Estimated by a model fitted to DFT

P-3c1 Mg4Ta2O9(0001) on F-43m GaSb(111)B
functional: surrogate r2SCAN+rVV10
separation work: 1.01 J m-2

Sn(101) grown on Co2FeGa(100)
functional: surrogate r2SCAN+rVV10
separation work: 2.92 J m-2

TaC(100) grown on MnAl(001)
functional: surrogate r2SCAN+rVV10
separation work: 3.09 J m-2

FeAl6(100) grown on CdZnTe2(100) [zincblende (110)]
functional: surrogate r2SCAN+rVV10
remark: this method failed a lab check: work of separation
separation work: 0.91 J m-2

Ta(110)–Ta-terminated Ta2AlC(0001) (211 MAX type) interface
functional: surrogate r2SCAN+rVV10
remark: this method has passed no lab check, and failed one on pairs that react
ideal work of separation (W_sep): 5.68 J m-2

AgMg(110) on TaSi2(10−11) (C40 structure)
functional: surrogate r2SCAN+rVV10
remark: this method has passed no lab check, and failed one on pairs that react
ideal work of separation (W_sep): 2.21 J m-2

ThGe(100) grown on Ba2BiSbO6(01-12)
functional: surrogate r2SCAN+rVV10
remark: this method failed a lab check: work of separation
separation work: 1.21 J m-2

C2/m TaAs2(10-1) on P6/mmm FeSn(10-10)
functional: surrogate r2SCAN+rVV10
separation work: 1.7 J m-2

CaS(100) grown on ZnAs2(100)
functional: surrogate r2SCAN+rVV10
separation work: 0.39 J m-2

P63/mmc Zr(10-10) on F-43m InAs(110)
functional: surrogate r2SCAN+rVV10
remark: this method failed a lab check: work of separation
separation work: 2.69 J m-2

Nb3Al2C(110) grown on LaOF(100)
functional: surrogate r2SCAN+rVV10
remark: this method failed a lab check: work of separation
separation work: 1.47 J m-2

Cmcm CaPtO3(010) on P41212 TeO2(100)
functional: surrogate r2SCAN+rVV10
separation work: 2.32 J m-2

MgAu(111) grown on WTe2(001)
functional: surrogate r2SCAN+rVV10
separation work: 0.74 J m-2

Pnnm CrB4(100) on P42/mnm MgF2(101)
functional: surrogate r2SCAN+rVV10
remark: this method failed a lab check: work of separation
separation work: 1.13 J m-2

tetragonal MoO2(100) grown on HfSi(001)
functional: surrogate r2SCAN+rVV10
separation work: 1.76 J m-2

Pt(100) grown on NaTmS2(10-14)
functional: surrogate r2SCAN+rVV10
remark: this method failed a lab check: work of separation
separation work: 1.99 J m-2

CdSnP2(101) grown on MnO(100)
functional: surrogate r2SCAN+rVV10
separation work: 0.82 J m-2

Fm-3m Li3Sb(100) on I4/mmm K2MgH4(001)
functional: surrogate r2SCAN+rVV10
separation work: 0.45 J m-2

I-4 Ni3P(110) on P-4m2 CdZnTe2(001) [zincblende (100)]
functional: surrogate r2SCAN+rVV10
remark: this method failed a lab check: work of separation
separation work: 1.11 J m-2

cubic TaN(100) grown on CuPN2(101)
functional: surrogate r2SCAN+rVV10
remark: this method failed a lab check: work of separation
separation work: 2.41 J m-2

NdHg(100) grown on YGe(001)
functional: surrogate r2SCAN+rVV10
separation work: 1.9 J m-2

I4/mmm In(101) on P-3m1 Er2O2Se(0001)
functional: surrogate r2SCAN+rVV10
remark: this method failed a lab check: work of separation
separation work: 0.69 J m-2

Mo2N(101) grown on LiPd(0001)
functional: surrogate r2SCAN+rVV10
separation work: 4.01 J m-2

YCuS2(100) grown on BaZrO3(100)
functional: surrogate r2SCAN+rVV10
separation work: 0.86 J m-2

ScGe(001) grown on Ir3Si(110)
functional: surrogate r2SCAN+rVV10
separation work: 4.5 J m-2

ThO2(110) grown on AgCl(100)
functional: surrogate r2SCAN+rVV10
separation work: 0.96 J m-2

tetragonal PbTiO3(100) grown on Cu2CdGeS4(010)
functional: surrogate r2SCAN+rVV10
separation work: 0.53 J m-2

MgAu(111) grown on GaP(111)B
functional: surrogate r2SCAN+rVV10
remark: this method failed a lab check: work of separation
separation work: 1.84 J m-2

Fd-3m YPt2(100) on P63mc GaN(11-20)
functional: surrogate r2SCAN+rVV10
remark: this method failed a lab check: work of separation
separation work: 2.49 J m-2

LaPd3(100) grown on TaB(001)
functional: surrogate r2SCAN+rVV10
separation work: 4.23 J m-2

BaMg2Sb2(0001) grown on ilmenite-type CaSnO3(0001)
functional: surrogate r2SCAN+rVV10
separation work: 1.15 J m-2

NdCd(100) grown on MgGeN2(010)
functional: surrogate r2SCAN+rVV10
remark: this method failed a lab check: work of separation
separation work: 2.95 J m-2